Rough figures, taken from calculations and perturbed at random

Within approximate HSE06, the nearest-neighbour pair of a single Ta atom replacing Hf and substitutional Y on the Hf site in HfZrO4 (Pc) (an ordered alloy) (remark: some electrons of Ta_Hf–Y_Hf(-4) may be the host's own; some electrons of Ta_Hf–Y_Hf(-5) may be the host's own; Ta_Hf–Y_Hf(-5) may not be converged) is found to have a CBM-referenced depth of ε(-4/-5) of -0.06 eV. Within approximate HSE06, a H_i interstitial beside lithium replacing a gallium atom in wurtzite GaN is found to have an energy of the +1/0 transition below the conduction band bottom of 3.14 eV. The V_Si-H_i complex in zircon, ZrSiO4 was studied in approximate HSE06 (remark: the host may rearrange around v_Si–H_i(+1); the host may rearrange around v_Si–H_i(0)), where its +1/0 level below the conduction band minimum equals 4.33 eV.